- IrGa/ZnO(000-1) Schottky junction: ML-r2SCAN energy per unit interface area 1.01 J/m2
- MgIr2/3C-SiC(100) Schottky junction: ML-r2SCAN energy per unit interface area 1.34 J/m2
- ReSi/O-terminated diamond(100) Schottky junction: ML-r2SCAN energy per unit interface area -1.55 J/m2
- Hf3Ge2/AlGaSb2(001) Schottky junction: ML-r2SCAN energy per unit interface area 0.74 J/m2
- HfCo on diamond(110): ML-r2SCAN energy per unit interface area 3.45 J/m2
- WB2/GaSb(110) Schottky junction: ML-r2SCAN energy per unit interface area 1.66 J/m2
- Er3Si5/InGaP2(001) Schottky junction: ML-r2SCAN energy per unit interface area -0.20 J/m2
- Zr5Si3/N-terminated diamond(110) Schottky junction: ML-r2SCAN energy per unit interface area 4.79 J/m2